# Properties predicted by machine learning for materials that may not exist

With ML-r²SCAN+rVV10, we obtain for monoclinic potassium copper gold sulfide (K$_{2}$CuAuS$_{4}$) (Pm) a mean electron effective mass of 0.79 m_e.
Calculations on monoclinic zinc aluminum oxide (ZnAl$_{4}$O$_{7}$) (C2/c) with ML-DFT (r2SCAN) yield a mean electron effective mass of 0.41 m_e.